Approximate values from a learned model for known or invented materials.

Calculations on the PbSnO3/Ag0.5K0.5NbO3 heterojunction, (001) orientation, at the in-plane lattice constant of CaZrO3 with an ML model of a dielectric-dependent hybrid + SOC (remark: this method failed a lab check) yield a band offset CBM(K0.5Ag0.5NbO3) − CBM(PbSnO3) of -0.59 eV. Calculations on the Ca0.5Sr0.5TiO3/PbTiO3 heterojunction, (001) orientation, at the in-plane lattice constant of SrTiO3 with an ML model of a dielectric-dependent hybrid + SOC (remark: this method failed a lab check) yield a band offset CBM(PbTiO3) − CBM(Sr0.5Ca0.5TiO3) of -0.20 eV. Calculations on the KTaO3/PbHfO3 heterojunction, (001) orientation, at the in-plane lattice constant of BaHf0.5Sn0.5O3 with an ML model of a dielectric-dependent hybrid + SOC (remark: this method failed a lab check) yield a band offset CBM(PbHfO3) − CBM(KTaO3) of 0.60 eV. Calculations on the β-Ga1.75In0.25O3/β-AlGa0.5In0.5O3 heterojunction, (010) orientation, at the in-plane lattice constant of β-AlGaO3 with an ML model of a dielectric-dependent hybrid + SOC (remark: this method failed a lab check) yield a band offset CBM(β-AlIn0.5Ga0.5O3) − CBM(β-In0.25Ga1.75O3) of 0.23 eV. Calculations on PbTiO3/Sr0.5Ca0.5Hf0.5Sn0.5O3 on K0.5Na0.5Ta0.25Nb0.75O3(001) with an ML model of a dielectric-dependent hybrid + SOC (remark: this method failed a lab check) yield a band offset CBM(Sr0.5Ca0.5Hf0.5Sn0.5O3) − CBM(PbTiO3) of 2.76 eV. With an ML model of a dielectric-dependent hybrid + SOC, we obtain for the SrTi0.25Hf0.75O3/KTaO3 heterojunction, (001) orientation, at the in-plane lattice constant of SrSnO3 (remark: this method failed a lab check) a band offset CBM(KTaO3) − CBM(SrHf0.75Ti0.25O3) of -0.98 eV. Calculations on the LaScO3/CaSnO3 heterojunction, (001) orientation, at the in-plane lattice constant of KNb0.5Sb0.5O3 with an ML model of a dielectric-dependent hybrid + SOC (remark: this method failed a lab check) yield a band offset CBM(CaSnO3) − CBM(LaScO3) of -2.21 eV. Calculations on the AgTaO3/CaHfO3 heterojunction, (001) orientation, at the in-plane lattice constant of K0.5Ag0.5TaO3 with an ML model of a dielectric-dependent hybrid + SOC (remark: this method failed a lab check) yield a band offset CBM(CaHfO3) − CBM(AgTaO3) of 2.54 eV. With an ML model of a dielectric-dependent hybrid + SOC, we obtain for the KTaO3/Pb0.5Ca0.5SnO3 heterojunction, (001) orientation, at the in-plane lattice constant of Ba0.5Sr0.5Hf0.75Sn0.25O3 (remark: this method failed a lab check) a band offset CBM(Ca0.5Pb0.5SnO3) − CBM(KTaO3) of 0.09 eV. Calculations on the β-Al1.5In0.25Ga0.25O3/β-AlGaO3 heterojunction, (001) orientation, at the in-plane lattice constant of β-Al1.25In0.5Ga0.25O3 with an ML model of a dielectric-dependent hybrid + SOC (remark: this method failed a lab check) yield a band offset CBM(β-AlGaO3) − CBM(β-Al1.5In0.25Ga0.25O3) of 0.02 eV. Calculations on the Pb0.5Sr0.5GeO3/NaSbO3 heterojunction, (001) orientation, at the in-plane lattice constant of Ba0.5Ca0.5TiO3 with an ML model of a dielectric-dependent hybrid + SOC (remark: this method failed a lab check) yield a band offset CBM(NaSbO3) − CBM(Sr0.5Pb0.5GeO3) of 0.35 eV. Calculations on the Ag0.5K0.5TaO3/CaSnO3 heterojunction, (001) orientation, at the in-plane lattice constant of Sr0.5Pb0.5SnO3 with an ML model of a dielectric-dependent hybrid + SOC (remark: this method failed a lab check) yield a band offset CBM(CaSnO3) − CBM(K0.5Ag0.5TaO3) of 0.23 eV.